Compound & Symmetry & System & Functional & Result \\
\hline
NaB$_3$O$_6$(011) surface & No. 72 & - & ML-r2SCAN & ionisation energy 6.94 eV \\
Tb2Fe2In & Cmmm & (061) surface & ML-r2SCAN & WF 3.53 eV \\